ML-DFT-HSE06 gives monoclinic TaBiO4 [P2_1/c] a predicted Eg of 3.96 eV.

ML-DFT-HSE06 predicts that triclinic Cs7Tl14V7Sb2Se31 [P-1] has a predicted Eg of 1.72 eV.

ML-DFT-HSE06 gives rhombohedral Na3Ag3PbBr8 [R-3m] a predicted Eg of 3.44 eV.

ML-DFT-HSE06 gives trigonal MnGe2I6 [P-31m] a predicted Eg of 2.97 eV.

an ML model of an optimally tuned hybrid with spin-orbit coupling gives tetragonal Na3LaGd2O6 [I4_1/amd] a predicted Eg of 5.88 eV.

ML-DFT-HSE06 gives RbNaSnO3 [C2/c] a predicted Eg of 3.72 eV.

ML-DFT-HSE06 gives orthorhombic Ca2Y2Mo3O14 [Fmmm] a predicted Eg of 4.30 eV.

ML-DFT-HSE06 predicts that tetragonal Mn2Co3Sb14 [I4/mcm] has a predicted Eg of 0.00 eV.

ML-DFT-HSE06 predicts that triclinic C18H20N4O6 [P-1] has a predicted Eg of 3.37 eV.

ML-DFT-HSE06 gives Dy6ErS8 [Fm-3m] (remark: 4f levels left out) a predicted Eg of 0.00 eV.

ML-DFT-HSE06 gives monoclinic Y3MgONSe3 [P2_1] a predicted Eg of 2.97 eV.

ML-DFT-HSE06 gives orthorhombic Y2GeO4Se [Pbcm] a predicted Eg of 3.13 eV.

ML-DFT-HSE06 predicts that hexagonal La3Tl3ZnCuO11 [P6_3cm] has a predicted Eg of 1.81 eV.

ML-DFT-HSE06 predicts that monoclinic SrTe3O9 [P2_1/m] has a predicted Eg of 3.30 eV.

ML-GW (G0W0 from r²SCAN) predicts that monoclinic WOF4 [P2_1/c] has a predicted Eg of 8.27 eV.

ML-DFT-HSE06 predicts that AgCoMn2S4 [I-42m] has a predicted Eg of 1.71 eV.

an ML model of an optimally tuned hybrid with spin-orbit coupling predicts that orthorhombic NaCaSbTe3 [Imm2] has a predicted Eg of 0.87 eV.

ML-DD-r²SCANH with spin-orbit coupling predicts that monoclinic PoSO4 [Cc] has a predicted Eg of 4.02 eV.

ML-DFT-HSE06 predicts that monoclinic Mn8Zn2Sn [C2/m] has a predicted Eg of 0.00 eV.

ML-DFT-HSE06 predicts that monoclinic MnSbSe2H [C2/m] has a predicted Eg of 1.49 eV.

ML-DFT-HSE06 gives CdSr2Tc3O9 [I4/mmm] a predicted Eg of 2.59 eV.

ML-DFT-HSE06 gives monoclinic Ba3CaCd2F12 [P2_1] a predicted Eg of 6.80 eV.

ML-DFT-HSE06 predicts that tetragonal Cs2HfBr2F4 [I4/mmm] has a predicted Eg of 6.29 eV.

ML-DFT-HSE06 gives orthorhombic C7H11ClNiN2O [F222] a predicted Eg of 4.38 eV.